ML estimates for possibly hypothetical materials.

Compound  Theory  Remark  Electron barrier [eV]
CoSi2 (111)/ZnGa2O4 (110) Schottky contact  ML-r2SCAN+rVV10 with HSE06 band edges  this method failed a lab check  0.61